Dy2TaSn6 in Cmmm, (001) surface / ML-r2SCAN / vacuum work function: 4.05 eV